Machine-learning estimates, not calculations

With ML-r2SCAN+rVV10, we obtain for a Ni₃Sn₄(001) (C2/m)/niobium nitride (101̄1) (P6̄m2) stack a work of separation of 2.95 J m⁻².

With ML-r2SCAN+rVV10, we obtain for a BaCu₂O₂(100) (I4₁/amd)/AlGa₃N₄(010) (Cm) [wurtzite (11-20)] stack a work of separation of 1.83 J m⁻².

With ML-r2SCAN+rVV10, we obtain for Pm-3m BaNbO3(100) on C2/m Hf2Te(100) a work of separation of 1.54 J m⁻².

With ML-r2SCAN+rVV10, we obtain for a palladium monotelluride (101̄0) (P6₃/mmc)/barium trisulfide (100) (P4̄2₁m) stack (remark: this method failed a lab check: work of separation) a work of separation of 0.38 J m⁻².

Calculations on Fddd TiGe2(111) on P4/mbm Nb3B2(100) with ML-r2SCAN+rVV10 yield a work of separation of 3.79 J m⁻².

With ML-r2SCAN+rVV10, we obtain for a platinum silicide (101) (Pnma)/dinickel silicide (101) (Pnma) stack a work of separation of 3.57 J m⁻².

With ML-r2SCAN+rVV10, we obtain for a neodymium antimonide (100) (Fm3̄m)/ThRh₃(100) (Pm3̄m) stack a work of separation of 2.99 J m⁻².

Calculations on P63/mcm Nb5N6(0001) on P63/mmc Ti2AlN(0001) with ML-r2SCAN+rVV10 yield a work of separation of 2.36 J m⁻².